{"formula": "hexagonal Hf(0001)/cubic InP(100) interface, fit 2", "xc": "ML-r2SCAN+rVV10 with HSE06 band edges", "remark": "this method failed a lab check", "n-SBH [eV]": 0.6}